Machine-learning estimates, not calculations

Calculations on P63/mmc Cd(0001) on Im-3m Ta(110) with ML-r2SCAN+rVV10 yield a W_sep of 2.72 J m-2.

With ML-r2SCAN+rVV10, we obtain for Co2MnGa(110) (Fm-3m) on a LaCu2(10-11) (P6/mmm) substrate a W_sep of 2.87 J m-2.